{"formula": "Pnma Sb2Se3(100) on Pm-3m TiIr3(100)", "xc": "ML-r²SCAN+rVV10", "remark": "this method failed a lab check", "work of separation [J/m²]": 2.86}